Output of a DFT surrogate for possibly hypothetical materials (not simulated directly)

ML-r²SCAN predicts that SrCaMg8Sc (space group Pm) has a plasma frequency of 3.2 eV.

ML-r²SCAN predicts that Zr2MnFeTc2Al2 (space group P-4m2) has a plasma frequency of 2.4 eV.

ML-r²SCAN gives Sc3ZnSi12Pd36Au12 (space group I4mm) a plasma frequency of 3.3 eV.

ML-r²SCAN gives Sc3InGa4Rh5 (space group P-43m) a plasma frequency of 3.6 eV.

ML-r²SCAN predicts that ordered Ba0.5Sr0.5Al2 (space group F-43m) has a plasma frequency of 5.0 eV.

ML-r²SCAN predicts that LiZr3AlC4 (space group R3m) has a plasma energy in r2SCAN of 2.0 eV.

ML-r²SCAN gives Mg3Au7 (space group C2/m) a plasma energy in r2SCAN of 6.9 eV.

ML-r²SCAN gives LuYRh8B8 (space group P-4m2) a plasma frequency of 3.0 eV.

ML-r²SCAN gives Cr2ZrS4 (space group C2/m) a plasma frequency of 2.1 eV.

ML-r²SCAN predicts that Ca5Ag2Ga (space group I4/mcm) has a plasma frequency of 2.6 eV.

ML-r²SCAN gives BaLaCoGa6 (space group F-43m) a plasma frequency of 2.9 eV.

ML-r2SCAN, from the Fermi surface gives Ta3VCu (space group Cm) a mean plasma frequency of 2.8 eV.

ML-r²SCAN predicts that TaNb14V (space group P4/mmm) has a plasma frequency of 6.1 eV.

ML-r²SCAN predicts that Y8RuCu2 (space group C2/m) has a plasma frequency of 1.8 eV.

ML-r²SCAN predicts that Ba2Zn3FeSn4Ge7Rh3 (space group Cmmm) has a plasma frequency of 2.7 eV.

ML-r²SCAN gives CaRhGa4Si2 (space group P4/mmm) a plasma frequency of 4.4 eV.

ML-r²SCAN predicts that Ru4Se2Pt3 (space group C2/m) has a plasma frequency of 3.3 eV.

ML-r²SCAN gives CaRu6Ge4 (space group P-6m2) a plasma frequency of 3.0 eV.

ML-r²SCAN predicts that Y3Ga2IrAl3 (space group P-62m) has a plasma frequency of 3.1 eV.

ML-r²SCAN predicts that La5AlSiRh (space group C2/m) has a plasma frequency of 2.1 eV.

ML-r²SCAN gives Mg4PdAg (space group F-43m) a plasma frequency of 5.1 eV.

ML-r²SCAN gives HfV2B2P4 (space group C2/m) a plasma frequency of 2.6 eV.

ML-r²SCAN gives Sr3Ca2Sc2Ni7Sn (space group R-3m) a plasma frequency of 2.7 eV.

ML-r²SCAN gives Zr3TaN (space group Pm-3m) a plasma frequency of 4.7 eV.

ML-r²SCAN gives Ni5GeP2 (space group Immm) a plasma frequency of 4.4 eV.

ML-r²SCAN gives Ca3ZrZn12 (space group P4/mmm) a plasma frequency of 4.7 eV.

ML-r²SCAN predicts that Rh6Co5Al (space group Cmmm) has a plasma frequency of 4.6 eV.

ML-r²SCAN predicts that La2PdSn (space group Amm2) has a plasma frequency of 2.1 eV.

ML-r²SCAN predicts that La13Y6Ga2Pd (space group C2/m) has a plasma frequency of 1.8 eV.

ML-r²SCAN gives SrCaMg2Al4Ir4 (space group I4/mmm) a plasma frequency of 3.8 eV.

ML-r²SCAN predicts that Zr2MnFe4Ni5 (space group P-6m2) has a plasma frequency of 2.9 eV.

ML-r²SCAN predicts that Bi13In5 (space group Pm) has a plasma frequency of 3.4 eV.